# Estimates from a network trained on simulations for possibly hypothetical materials (not first-principles results)

- NiB2AsPd2F18 (#5): ML-r2SCAN+U and HSE06 below-bandgap Fresnel reflectance 0.052
- Re2YTi (#139): ML-r2SCAN elastic modulus 130 GPa